Estimates for ideal, clean interfaces

crystal  functional  remark  work of separation [J/m²]
β-NaN3(01-12)/monoclinic Ag2ZnSiO4(010) junction  ML-r2SCAN+rVV10  -  0.8
Na(110)/LaGaO3(010) stack  ML-r2SCAN+rVV10  this method failed a lab check: a work of adhesion's change between two substrates  2.3
NiAs-type RhTe(10-10)/tetragonal Ir3Si(110) junction  ML-r2SCAN+rVV10  -  2.6
Cmcm ZrSi(010) on I4/mmm Y2BiO2(103)  ML-r2SCAN+rVV10  -  1.3
cubic PdCu3(110)/monoclinic BiVO4(010) junction  ML-r2SCAN+rVV10  this method failed a lab check: work of separation  1.3
cubic TaC(100)/rhombohedral RbSmSe2(0001) junction  ML-r2SCAN+rVV10  this method failed a lab check: work of separation  0.3
RuAl(110)/IrO2(101) stack  ML-r2SCAN+rVV10  this method has passed no lab check, and failed one on pairs that react  3.7
trigonal ZrTe2(0001)/orthorhombic RuAs2(010) junction  ML-r2SCAN+rVV10  this method failed a lab check: work of separation  0.4
orthorhombic PtGe(001)/cubic Co2MnGa(100) junction  ML-r2SCAN+rVV10  -  3.3
Pb(001)/Sr-terminated SrHfO3(101) stack  ML-r2SCAN+rVV10  this method failed a lab check: a work of adhesion's change between two substrates  0.7
rhombohedral Bi(0001)/orthorhombic V3B4(001) junction  ML-r2SCAN+rVV10  -  1.8
orthorhombic NbB(001)/hexagonal NbN(10-11) junction  ML-r2SCAN+rVV10  -  3.8